triclinic C$_{8}$H$_{5}$ClN$_{4}$ (space group P$\bar{1}$, No. 2) by ML-r²SCAN + SOC -> conduction spin splitting 0.0 meV
orthorhombic Na$_{3}$Tl$_{2}$InF$_{8}$ (space group Cmmm, No. 65) by ML-r²SCAN+U -> density 5.37 g/cm³
tetragonal Y$_{5}$Au$_{4}$In (space group P4/mmm, No. 123) by ML-r2SCAN -> resistivity times mean free path 15.2 ×10⁻¹⁶ Ω m²
monoclinic Ca$_{2}$Ag$_{2}$Hf$_{3}$ (space group C2/m, No. 12) by ML-r2SCAN -> volume 24.7 Å³/atom
tetragonal La$_{2}$Ti$_{4}$Bi$_{4}$SO (space group P4/mmm, No. 123) by ML-r2SCAN -> Poisson ratio 0.285
monoclinic ScFeRe$_{3}$B$_{4}$Te$_{2}$ (space group Pm, No. 6) by ML-PBEsol -> Young's modulus 161 GPa
rhombohedral Li$_{3}$ZrS (space group R$\bar{3}$m, No. 166), neutral V$_\text{S}$ center by ML-r2SCAN -> change of the net moment by a vacancy -0.002 μB
orthorhombic Ba$_{4}$Si$_{3}$GePd$_{5}$ (space group Cmmm, No. 65) by ML-r2SCAN -> interband ε2 (1.5 eV) 14.3
tetragonal Nb$_{2}$AuMg (space group I4/mmm, No. 139) by ML-r2SCAN -> Young's modulus 122 GPa
cubic CaAuBi (space group F$\bar{4}$3m, No. 216) by ML-r²SCAN+rVV10 -> wavelength (dip in reflectance) 525 nm
tetragonal K$_{2}$Mg$_{2}$SbP (space group P4mm, No. 99) by ML-r²SCAN+rVV10 -> Debye temperature 285 K
orthorhombic GePt$_{3}$O$_{8}$ (space group Immm, No. 71) by ML-r²SCAN shifted to the HSE06 gap -> onset of direct absorption at 1 per μm 2.34 eV
orthorhombic Sc$_{15}$Ti$_{7}$Sb$_{4}$S$_{24}$ (space group Pnma, No. 62) by ML-r2SCAN -> density 3.91 g/cm³
FeHf23N12 (space group Pmm2) by ML-r2SCAN -> largest atomic moment 2.13 μB
triclinic Rb$_{11}$Li$_{5}$Mn$_{4}$Fe$_{2}$O$_{20}$ (space group P$\bar{1}$, No. 2) by ML-r²SCAN+U -> Curie Weiss temperature -19 K
P63/mmc PtSb(10-10) on Fm-3m TiN(100) by ML-r²SCAN+rVV10 -> shortest distance across 2.79 Å
tetragonal Sr$_{4}$Bi$_{2}$N (space group I4/mmm, No. 139) by ML-r²SCAN+rVV10 -> resistivity times mean free path 38.4 ×10⁻¹⁶ Ω m²
orthorhombic ScTi$_{5}$Co$_{6}$ (space group Immm, No. 71) by ML-r2SCAN -> highest plasma frequency 3.94 eV
Mg2Zr2SnSO7 (space group R3) by ML-r2SCAN -> largest shear d 9.5 pC/N
Gd4Hf3ZrO16 (space group P4/n) by ML-r²SCAN shifted to the HSE06 gap -> refractive index at 589 nm (across c) 2.15
monoclinic SnGa$_{2}$Te$_{3}$Se (space group Pm, No. 6) by ML-r²SCAN+rVV10 and PBEsol+U -> size of hydrostatic d 4.53 pC/N
tetragonal Sr$_{3}$Mg$_{5}$N$_{3}$F$_{7}$ (space group I$\bar{4}$, No. 82) by ML-r2SCAN -> size of hydrostatic d 0.35 pC/N
tetragonal Zr$_{3}$Ga$_{2}$AsSeS$_{2}$ (space group P4/nmm, No. 129) by ML-r2SCAN -> states at Fermi level 0.342 per eV per atom
a-Si$_{0.9}$Sr$_{0.1}$O$_{0.76}$N$_{0.76}$ by ML-r²SCAN+rVV10 (remark: a learned potential made the glass) -> mean coordination of the cations 4.29
hexagonal Sr$_{2}$Mg$_{2}$SnSi (space group P$\bar{6}$m2, No. 187) by ML-r2SCAN -> reflectance (dip in reflectance) 43.2 %
trigonal ordered W$_{0.5}$Mo$_{0.5}$S$_{2}$ (space group P$\bar{3}$m1, No. 164), V$_\text{Mo}$ center, optimal growth conditions for forming the defect by ML-r²SCAN+rVV10 with HSE06 band edges (remark: further charges may be stable) -> formation energy with Fermi level at valence band top (charge 0) 4.38 eV
monoclinic ZrTeO$_{4}$ (space group P2/m, No. 10) by ML-r²SCAN+rVV10 -> cohesive energy 5.70 eV/atom
pyrochlore dysprosium stannate by ML-r2SCAN -> cohesive energy 6.07 eV/atom
TiNiCu (space group I4mm) by ML-r2SCAN -> reflectance (633 nm) 48.2 %
tetragonal Zr$_{5}$Ru$_{4}$Ag (space group P4/mmm, No. 123) by ML-r2SCAN -> states at Fermi level with spin-orbit coupling 0.407 per eV per atom
cubic calcium titanate (CaTiO$_{3}$) (space group P2$_{1}$3, No. 198), T = 300 K by ML-r2SCAN -> lattice thermal conductivity in 100 nm grains 3.11 W/(m K)
tetragonal CrTeBr (space group I4$_{1}$md, No. 109) by ML-r²SCAN + SOC -> r2SCAN gap with the coupling 0.55 eV